Approximate values: calculated results with some random noise added.

Question: For the TiN(100)/monolayer WSi2N4 contact, what is the work of adhesion W_adh for rigid separation in approximate r2SCAN+rVV10? Answer: about 0.87 J/m2.
The approximate DFT-r2SCAN work of adhesion Wad for rigid separation for amorphous HfO2 with a crystalline CdRh metal gate (remark: a learned potential made the glass) is about 1.46 J/m2.
The entry for the TiTe2/monolayer GaTe contact records the approximate r2SCAN+rVV10 work of adhesion W_adh for rigid separation as 0.14 J/m2.
According to approximate r2SCAN+rVV10, the work of adhesion W_adh for rigid separation for monolayer WSi2N4 on Au(111) equals 0.35 J/m2.
